Machine-learning estimates, not calculations

estimated hybrid DFT (HSE06) gives interstitial oxygen complexed with arsenic replacing carbon in 4H-SiC (remark: shallow levels aren't counted) a (+1/-1) thermodynamic transition level below the conduction band edge of 1.18 eV. ML-estimated hybrid DFT (HSE06) predicts that interstitial fluorine complexed with a nitrogen monovacancy in BN (F4̄3m) (remark: shallow levels aren't counted) has a (0/-1) thermodynamic transition level below the conduction band edge of 0.55 eV. ML-estimated hybrid DFT (HSE06) gives interstitial potassium complexed with interstitial copper in low quartz (SiO₂) (remark: shallow levels aren't counted) a (+3/+2) thermodynamic transition level below the conduction band edge of 6.84 eV. estimated hybrid DFT (HSE06) gives tin replacing germanium complexed with silicon replacing oxygen in alpha-quartz GeO₂ (remark: shallow levels aren't counted) a (0/-1) thermodynamic transition level below the conduction band edge of 1.52 eV. ML-predicted hybrid DFT (HSE06) gives zirconium replacing tungsten complexed with indium replacing tungsten in 2H-WSe₂ (P6₃/mmc) (remark: shallow levels aren't counted) a (-1/-2) thermodynamic transition level below the conduction band edge of 0.92 eV. estimated hybrid DFT (HSE06) predicts that antisite silicon on the hafnium sublattice complexed with niobium replacing silicon in hafnon (HfSiO₄) (remark: shallow levels aren't counted) has a donor ionization energy (+1/0) of 2.89 eV. estimated hybrid DFT (HSE06) predicts that N on O's site next to interstitial Fe in wurtzite BeO (P63mc) (remark: shallow levels aren't counted) has a (+2/+1) thermodynamic transition level below the conduction band edge of 7.23 eV. estimated hybrid DFT (HSE06) predicts that tin replacing indium complexed with sulfur replacing oxygen in bixbyite In₂O₃ (Ia3̄) (remark: shallow levels aren't counted) has a (+7/+5) thermodynamic transition level below the conduction band edge of 2.11 eV.